At the ML-r²SCAN+rVV10 level, a film of ZnSe(110) on CrO2(100) (remark: this method failed a lab check) shows a work of separation of 0.6 J/m².
According to ML-r²SCAN+rVV10, Fm-3m CaS(100) on P63/mmc YCuO2(10-10) (remark: this method failed a lab check) has a work of separation of 0.6 J/m².
At the ML-r²SCAN+rVV10 level, a film of IrO2(110) on Bi2MgO6(110) (remark: this method failed a lab check) shows a work of separation of 2.4 J/m².
According to ML-r²SCAN+rVV10, a film of Cu3TaS4(110) on Ca5P3O12F(11-20) (remark: this method failed a lab check) has a work of separation of 0.8 J/m².